Machine-learning estimates, not calculations

I on O's site next to Mg on Hf's site in ferroelectric orthorhombic HfO2 was studied in ML-estimated HSE06, where its energy gain upon I_O(+1) + Mg_Hf(0) → I_O–Mg_Hf(+1) equals 2.59 eV. Na replacing a Ga atom paired with a V_Ga vacancy in wurtzite GaN (P63mc) was studied in ML-estimated HSE06, where its reaction energy gain for Na_Ga(-1) + v_Ga(0) → Na_Ga–v_Ga(-1) equals 1.72 eV. Within ML-HSE06, vacancy-mediated sulfur diffusion in SiC (P63mc) (4H, on C's site, paired with a vacancy of C, charge +2) is found to have a migration barrier of 4.7 eV. Within ML-HSE06, F on the O site next to a Be_i interstitial in theta-Al2O3 is found to have an energy released by the reaction F_O(+1) + Be_i(+2) → F_O–Be_i(+3) of -1.09 eV. Within ML-HSE06, one N atom in an interstitial position as a nearest neighbour of La on the Zr sublattice in monoclinic ZrO2 (P21/c) is found to have a binding energy (attraction positive) for La_Zr(-1) + N_i(+2) → La_Zr–N_i(+1) of 0.79 eV.